BaAg2ZnAl (space group Imm2) by ML-r²SCAN → imaginary relative permittivity (2nk) at 633 nm 15.8
Mg3Zr5Mn3In6 (space group P-6m2) by ML-r²SCAN → imaginary relative permittivity (2nk) at 633 nm 20.9
Ru8Ir (space group I4/mmm, tetragonal) by ML-r²SCAN → imaginary relative permittivity (2nk) at 633 nm 45.9
CdCu6O8 (space group Fm-3m, cubic) by ML-r²SCAN → imaginary relative permittivity (2nk) at 633 nm 4.9
ordered Mg1.5Zn4.5Al (space group Immm, orthorhombic) by ML-r²SCAN → imaginary relative permittivity (2nk) at 633 nm 33.8
SnZr2Pd9 (space group P4/mmm, tetragonal) by ML-r²SCAN → imaginary relative permittivity (2nk) at 633 nm 38.4
VPt (space group Cmmm, orthorhombic) by ML-r²SCAN → imaginary relative permittivity (2nk) at 633 nm 35.7
Zn3W4 (space group R-3, rhombohedral) by ML-r²SCAN → imaginary relative permittivity (2nk) at 633 nm 27.8